scandium in nickel at 650 K by ML-DFT (r2SCAN) => free energy of grain boundary segregation -0.9 eV
SnSr<sub>3</sub>TeS<sub>3</sub> (P1), Al<sub>Sn</sub> center by ML-r²SCAN+rVV10 with HSE06 band edges (remark: further charges may be stable) => trap level E<sub>t</sub> − E<sub>v</sub> (+/0) 1.0 eV
Y2ScGa2 (C2/m), (10-1) surface by ML-RPBE => adsorption energy of atomic nitrogen at the GGA-RPBE level -2.0 eV
AuLa<sub>6</sub>Te<sub>2</sub> (P-62m), neutral V<sub>La</sub> center, La-rich conditions by ML-DFT (r2SCAN) => ΔE<sub>f</sub> 1.4 eV